Output of a DFT surrogate for known or invented materials (not calculations)

With ML-r2SCAN, we obtain for amorphous Ti68Zn32 (remark: a learned potential made the glass) a formation energy of -0.03 eV/atom.
With ML-r2SCAN+rVV10, we obtain for amorphous HfSiMgAlO<sub>x</sub> (Hf:Si:Mg:Al = 46:26:21:7) (remark: a learned potential made the glass) a formation energy of -3.36 eV/atom.
With ML-r2SCAN+rVV10, we obtain for amorphous ZnSiSnO<sub>x</sub> (Zn:Si:Sn = 48:38:14) (remark: a learned potential made the glass) a formation energy of -2.22 eV/atom.
With ML-r2SCAN+rVV10, we obtain for amorphous Sr–Si–Sb (31 at.% Sr, 30 at.% Si and 39 at.% Sb) (remark: a learned potential made the glass) a formation energy of -0.41 eV/atom.
Calculations on amorphous Co–Zr–C (31 at.% Co, 10 at.% Zr and 59 at.% C, mass density 1.929 g cm⁻³) with ML-r2SCAN+rVV10 (remark: a learned potential made the glass) yield a formation energy of 0.35 eV/atom.
Calculations on amorphous Si–Te–Se (48 at.% Si, 15 at.% Te and 37 at.% Se) with ML-r2SCAN+rVV10 (remark: a learned potential made the glass) yield a formation energy of -0.16 eV/atom.
With ML-r2SCAN, we obtain for amorphous W–Pt–Cu (61 at.% W, 24 at.% Pt and 15 at.% Cu) (remark: a learned potential made the glass) a formation energy of 0.21 eV/atom.
With ML-r2SCAN+rVV10, we obtain for amorphous La-Zr-O-N (cation ratio La:Zr = 90:10, N/(N+O) = 0.25) (remark: a learned potential made the glass) a formation energy of -3.06 eV/atom.
Calculations on amorphous B–O (95 at.% B and 5 at.% O, mass density 2.285 g cm⁻³) with ML-r2SCAN+rVV10 (remark: a learned potential made the glass) yield a formation energy of 0.05 eV/atom.
Calculations on amorphous Sb–Se–S (25 at.% Sb, 39 at.% Se and 36 at.% S) with ML-r2SCAN+rVV10 (remark: a learned potential made the glass) yield a formation energy of -0.06 eV/atom.
Calculations on amorphous B52N26C6H16 at 2.452 g/cm³ with ML-r2SCAN+rVV10 (remark: a learned potential made the glass) yield a formation energy of -0.38 eV/atom.
Calculations on amorphous niobium silicon oxide (Si/(Nb+Si) = 0.12) with ML-r2SCAN+rVV10 (remark: a learned potential made the glass) yield a formation energy of -2.85 eV/atom.
With ML-r2SCAN+rVV10, we obtain for amorphous Ti–C–N–H (61 at.% Ti, 27 at.% C, 5 at.% N and 7 at.% H, mass density 2.078 g cm⁻³) (remark: a learned potential made the glass) a formation energy of -0.53 eV/atom.
With ML-r2SCAN+rVV10, we obtain for amorphous In52Ge23Ag15Hf10 oxide (remark: a learned potential made the glass) a formation energy of -1.90 eV/atom.
Calculations on amorphous Ge–Sb–Te–Se (16 at.% Ge, 46 at.% Sb, 5 at.% Te and 33 at.% Se) with ML-r2SCAN+rVV10 (remark: a learned potential made the glass) yield a formation energy of -0.03 eV/atom.
Calculations on amorphous Sb43Se39Zn18 with ML-r2SCAN+rVV10 (remark: a learned potential made the glass) yield a formation energy of -0.22 eV/atom.
Calculations on amorphous AgSiSe (atomic ratio Ag:Si:Se = 20:40:40) with ML-r2SCAN+rVV10 (remark: a learned potential made the glass) yield a formation energy of -0.11 eV/atom.
With ML-r2SCAN+rVV10, we obtain for amorphous Ta77Ba10Si9La4 oxide (remark: a learned potential made the glass) a formation energy of -3.11 eV/atom.
With ML-r2SCAN+rVV10, we obtain for amorphous Si39As61 (remark: a learned potential made the glass) a formation energy of 0.00 eV/atom.
With ML-r2SCAN, we obtain for amorphous Ta–Zr–B–C (20 at.% Ta, 3 at.% Zr, 8 at.% B and 69 at.% C) (remark: a learned potential made the glass) a formation energy of 0.03 eV/atom.
Calculations on amorphous W76Y13B11 oxynitride with 25% N with ML-r2SCAN+rVV10 (remark: a learned potential made the glass) yield a formation energy of -2.07 eV/atom.
Calculations on amorphous silicon tantalum oxide (Ta/(Si+Ta) = 0.17) with ML-r2SCAN+rVV10 (remark: a learned potential made the glass) yield a formation energy of -2.98 eV/atom.
With ML-r2SCAN+rVV10, we obtain for amorphous Te29Sb16Se55 (remark: a learned potential made the glass) a formation energy of -0.02 eV/atom.
With ML-r2SCAN+rVV10, we obtain for amorphous LaAlTaO<sub>x</sub> (La:Al:Ta = 56:41:3) (remark: a learned potential made the glass) a formation energy of -3.54 eV/atom.
With ML-r2SCAN+rVV10, we obtain for amorphous As38Ge27Te22Se13 (remark: a learned potential made the glass) a formation energy of 0.04 eV/atom.
With ML-r2SCAN+rVV10, we obtain for amorphous hafnium silicon aluminum oxide (Al/(Hf+Si+Al) = 0.08, Si/(Hf+Si+Al) = 0.07) (remark: a learned potential made the glass) a formation energy of -3.64 eV/atom.
With ML-r2SCAN+rVV10, we obtain for amorphous B72Si28 at 2.282 g/cm³ (remark: a learned potential made the glass) a formation energy of 0.29 eV/atom.
Calculations on amorphous AlSiHfO<sub>x</sub> (Al:Si:Hf = 68:20:12) with ML-r2SCAN+rVV10 (remark: a learned potential made the glass) yield a formation energy of -3.22 eV/atom.
With ML-r2SCAN+rVV10, we obtain for amorphous Ga–Na–Si–S (17 at.% Ga, 12 at.% Na, 27 at.% Si and 44 at.% S) (remark: a learned potential made the glass) a formation energy of -0.56 eV/atom.
Calculations on amorphous Ga58In27Mg15 oxide with ML-r2SCAN+rVV10 (remark: a learned potential made the glass) yield a formation energy of -2.06 eV/atom.
With ML-r2SCAN+rVV10, we obtain for amorphous titanium silicon oxide (Ti<sub>0.76</sub>Si<sub>0.24</sub>O<sub>2</sub>) (remark: a learned potential made the glass) a formation energy of -3.20 eV/atom.
Calculations on amorphous Ge42Sn38Zn13Al7 oxide with ML-r2SCAN+rVV10 (remark: a learned potential made the glass) yield a formation energy of -1.78 eV/atom.